crystal & symmetry & case & functional & remark & result \\
\hline
hexagonal CdS(10-10)/ScN(100) & - & - & ML-r2SCAN+rVV10 with HSE06 band edges & - & valence band lineup (CdS measured from ScN) -1.05 eV \\
amorphous S86Al14 oxide & - & - & an ML model of a learned potential & - & specific mass 2.84 g/cm3 \\
α-Ga$_2$O$_3$(0001) with a Ni$_2$In$_3$ overlayer & - & - & ML-DFT (r2SCAN) & - & interfacial energy 1.25 J m⁻² \\
tetragonal AuGeSe4Y & I-4, tetragonal & (100)-oriented surface, from the bulk band edges & ML-r2SCAN+rVV10 & - & VBM depth below vacuum 5.93 eV \\
Sc4CoN & Pnma & - & ML-DFT (r2SCAN) & - & predicted electronic band gap 0.00 eV \\
Mg-Ag-Ir-Pt compound Mg$_3$Ag$_3$Ir$_2$Pt$_4$ & Imm2 & - & ML-DFT (r2SCAN) & - & E$_f$ -0.35 eV atom⁻¹ \\
Ru(10-10) contact to arsenene monolayer & - & - & ML-r2SCAN+rVV10 with HSE06 band edges & this method failed a lab check & electron barrier height 0.96 eV \\
Al$_{0.6875}$Ga$_{0.3125}$N/In$_{0.1875}$Ga$_{0.8125}$N heterojunction on Al$_{0.5}$Ga$_{0.5}$N(10−10) & - & - & ML-HSE06 + spin-orbit coupling & this method failed a lab check & conduction band lineup (In$_{0.1875}$Ga$_{0.8125}$N measured from Al$_{0.6875}$Ga$_{0.3125}$N) -1.24 eV \\
C$_8$H$_6$BrN$_3$O & P-1 & neutral point defect $\mathrm{V_{O}}$, O-rich & ML-r2SCAN+U & - & E$_{form}$ 2.57 eV \\
ThMn$_5$GaSi$_2$Ni$_4$(112) surface & I4/mmm & - & ML-DFT (r2SCAN) & - & surface formation energy 1.77 J m⁻² \\
Hg0.5625Zn0.4375S/Si0.78125Ge0.09375Sn0.125 on Si0.75Ge0.25(001) & - & - & ML-HSE06 + spin-orbit coupling & this method failed a lab check & conduction band lineup (Si$_{0.78125}$Ge$_{0.09375}$Sn$_{0.125}$ measured from Hg$_{0.5625}$Zn$_{0.4375}$S) 0.54 eV \\
Zn2TiO4 & P4322 & Cl on O's site & ML-hybrid DFT (HSE06) & further charges may be stable & (+/0) donor level above the valence band 3.58 eV \\
scandium chromium oxide Sc$_2$CrO$_6$ & C2/c & (42-1) surface plane & ML-DFT (r2SCAN) & - & VBM depth below vacuum 7.37 eV \\
C$_5$H$_7$N$_3$Te$_2$ & P-1 & - & ML-r2SCAN+rVV10 & - & average electron effective mass 1.71 m_0 \\
NpTiTe4 & P2/m & (10-1) surface & ML-r2SCAN+rVV10 & - & WF 5.16 eV \\
K2AsOF5 & I4mm & at 300 K & ML-DFT (r2SCAN) & - & κ$_L$ (isotopically pure) 0.81 W/(m·K) \\